Estimates, from a fitted model

Columns: ML-estimated volume per atom [Å³]; ML-estimated Debye temperature [K]; ML-estimated bulk modulus [GPa]
Ba2ZrH8O8: 10.8 332 39.9
Zr0.08Zn0.92O: 12.3 423 138
SrSnHgO4: 14.4 316 121
Cs5GaH6Ir2F4: 21 157 22.4
I41/a TcLiO4: 12.8 311 31.4
SrSb2Ni2O8: 12.1 438 123
SnAs2: 23 241 51
NaEr(Te2O5)2: 16.0 264 40.8
Ta4SnTe4: 27 166 44.0
Cs3NaFeBr6: 36 136 15.4
Bi0.2As1.8Rh3.5S2 (C2/m, No. 12): 16.1 283 137
Si2Pt: 15.5 361 171
RbScAs2H2O8 (C2/c, No. 15): 13.7 359 41.7
AgAuOF3: 14.5 195 38.9
Co(RuTe3)4: 23 282 96
Li2H2N4O3: 9.9 359 20.9